ML-r²SCAN with HSE06's shift predicts that amorphous Zr39Pb29Si32 (at.%) (remark: a learned potential made the glass; this method failed a lab check) has an estimated Tauc band gap of 1.93 eV. ML-r2SCAN gives LaZn/H-terminated diamond (100) an interface energy per unit area of 0.97 J m-2.